1. Sr5CuO6 in C2/m, at 300 K: ML-r2SCAN meta-GGA lattice thermal conductivity κ_pure of isotopically pure material 3.00 W m⁻¹ K⁻¹
2. tetragonal Cr-Rh-Zn-Al compound CrRh4ZnAl2 in P4/mmm: ML-r2SCAN meta-GGA formation energy from the elements -0.76 eV atom⁻¹
3. cubic HgBeS2 (mercury beryllium sulfide) in F-43m, (110) surface: ML-r2SCAN meta-GGA surface energy σ 0.31 J/m^2
4. Al12O17 in R3m: ML-PBEsol+U (remark: without LO-TO splitting) maximum zone-center phonon frequency (no LO-TO splitting) 914 1/cm
5. monoclinic Na3HoCl6 (sodium holmium chloride) in P21/c: ML-r2SCAN+rVV10 (remark: without LO-TO splitting) maximum zone-center phonon frequency (no LO-TO splitting) 282 1/cm
6. In2CuAg in P4mm: ML-r2SCAN meta-GGA G 21.5 GPa
7. SiTiON glass (33 at.% Si, 4.1 at.% Ti, 40.3 at.% O and 22.6 at.% N): an ML model of a learned potential ρ_mass 2.68 g/cm3
8. P6/mmm TaB2(10-11) on P-4m2 InGaAs2(001) [zincblende (100)]: ML-r2SCAN+rVV10 with HSE06 band edges (remark: this method failed a lab check) n-type Schottky barrier height 0.13 eV